Estimated by a model fitted to DFT

| formula | theory | remark | result |
|---|---|---|---|
| CuAl$_{2}$(211) (I4/mcm)/Cu$_{2}$GeTe$_{3}$(121) (Imm2) stack | estimated r2SCAN+rVV10 | - | work of interfacial separation 1.27 J/m2 |
| Ca$_{2}$SnO$_{4}$(010) (Pbam)/Ba$_{2}$ZnN$_{2}$(110) (I4/mmm) stack | estimated r2SCAN+rVV10 | - | work of interfacial separation 1.48 J/m2 |
| Rh(100) (Fm-3m)/ZnO(10-10) (P6$_{3}$mc) stack | estimated r2SCAN+rVV10 | this method failed a lab check: work of separation | work of interfacial separation 2.24 J/m2 |
| Pd(100) (Fm-3m)/Sr$_{3}$V$_{2}$O$_{8}$(0001) (R-3m) stack | estimated r2SCAN+rVV10 | this method failed a lab check: work of separation | work of interfacial separation 0.85 J/m2 |
| Fm-3m CaF2(110) on P2/c YTaO4(001) | estimated r2SCAN+rVV10 | - | work of interfacial separation 1.04 J/m2 |
| ZrNi$_{3}$(10-10) (P6$_{3}$/mmc)/MgMoN$_{2}$(10-10) (P6$_{3}$/mmc) stack | estimated r2SCAN+rVV10 | this method failed a lab check: work of separation | work of interfacial separation 2.33 J/m2 |
| Ir(001) on W2B(101) (CuAl2 structure) | estimated r2SCAN+rVV10 | this method has passed no lab check, and failed one on pairs that react | work of separation (WoS) 6.38 J/m2 |
| Fm-3m Th(100) on P-6m2 NbN(10-11) | estimated r2SCAN+rVV10 | - | work of interfacial separation 2.97 J/m2 |